{"compound": "Ti12Tl5C8", "space_group": "P-6m2", "system": "(11-20) surface", "method": "ML-DFT (PBEsol)", "specific surface energy [J m-2]": 2.00}
{"compound": "1L PtTe2 on a Pb (100) electrode", "method": "ML-r2SCAN+rVV10", "rigid work of separation [J m-2]": 0.49}
{"compound": "non-crystalline W-Bi-La-Ti-O (cation ratio W:Bi:La:Ti = 60:23:12:5)", "method": "ML-r2SCAN with HSE06's shift", "remark": "a learned potential made the glass; this method failed a lab check", "estimated Tauc bandgap Eg [eV]": 4.01}
{"compound": "non-crystalline (Al0.67Y0.33)2O3", "method": "ML-r2SCAN meta-GGA", "remark": "a learned potential made the glass", "ε(0)": 11.8}
{"compound": "Ni (111) (Fm-3m)/AlGaN2 (100) (Pmc2_1) [wurtzite (11-20)], lattice match 3", "method": "ML-r2SCAN+rVV10 with HSE06 band edges", "remark": "this method failed a lab check", "Schottky barrier to the conduction band [eV]": 2.07}
{"compound": "Al2Th", "space_group": "#194", "system": "(10-12) surface", "method": "ML-r2SCAN meta-GGA", "r²SCAN adsorption energy of H2O [eV]": -0.87}
{"compound": "Ti3NbN4", "space_group": "Pm-3m", "system": "neutral Ti vacancy, Ti-rich", "method": "ML-r2SCAN meta-GGA", "E_form [eV]": 2.29}
{"compound": "Cu5Pd5Y2", "space_group": "#47", "method": "ML-r2SCAN meta-GGA", "estimated bandgap [eV]": 0.00}
{"compound": "P-4m2 HgCdTe2(001) [zincblende (100)] on R-3m Ti8C5(01-12)", "method": "ML-r2SCAN+rVV10", "remark": "this method failed a lab check", "work of interfacial separation [J m-2]": 1.57}
{"compound": "Tm3LaSe3S3", "space_group": "#199", "system": "vacant Se site, in the growth that favours it most", "method": "ML-r2SCAN+rVV10 with HSE06 band edges", "remark": "further charges may be stable", "formation energy ΔEf with the Fermi level at the center of the bandgap [eV]": 0.87}
{"compound": "AlLiK2As2", "space_group": "#72", "method": "ML-r2SCAN+rVV10", "mh* [m_0]": 1.07}
{"compound": "crystalline W3Lu on top of amorphous Al2O3, with 2 interfacial O atoms per nm²", "method": "ML-r2SCAN meta-GGA", "remark": "a learned potential made the glass", "unrelaxed work of adhesion [J m-2]": 3.21}